Estimates, from a fitted model

Columns: ML-estimated bandgap [eV]; ML-estimated dielectric constant ε_∞; ML-estimated low-frequency dielectric constant; ML-estimated Youngs modulus [GPa]
WF5.4I0.6 = 2.86 2.83 5.7 18
Sb1.9Bi0.1TeSe2 = 0.41 33.0 177 46
Cs2BaGe2S6 = 3.25 4.08 8.7 27
SnAs2S6 = 2.08 7.0 15.7 33
La0.4Y1.6O3 = 5.63 3.69 14.5 170
Bi8K2S13 = 1.07 11.0 56 45
GaHgKSe3 = 2.18 5.7 11.7 34
InAsSe3 = 1.43 11.3 35.4 39
Tl10Cd3Cl16 = 3.64 4.10 20.9 24
Li2Cd3S3.25Se0.75O12 = 4.73 2.91 8.8 56
tetragonal MoSn2O6 (P4_2/mnm, tetragonal) = 1.35 4.74 18.2 230
LaSc3S6 = 1.86 7.3 21.2 100
ZnTeMo2O9 = 3.30 4.62 16.0 69
BrNb0.8Ta0.2O3 = 2.78 4.41 16.5 57
MoSe1.7Te0.3 = 1.45 13.9 14.7 80
EuAg2GeSe4 = 1.76 7.8 12.8 39